Surrogate-model predictions

crystal, functional, remark, work of separation [J/m²]
hexagonal niobium gallium carbide (0001)/monoclinic tantalum diantimonide (10-1), ML-r2SCAN+rVV10, -, 2.6
tetragonal dizirconium silicide (101)/hexagonal molybdenum diselenide (0001), ML-r2SCAN+rVV10, this method failed a lab check: work of separation, 1
tetragonal TiGa3(101)/bcc tungsten(110), ML-r2SCAN+rVV10, -, 4
titanium disilicide (010) (Cmcm)/orthorhombic Ba2ZnSb2(010), ML-r2SCAN+rVV10, this method failed a lab check: work of separation, 1.1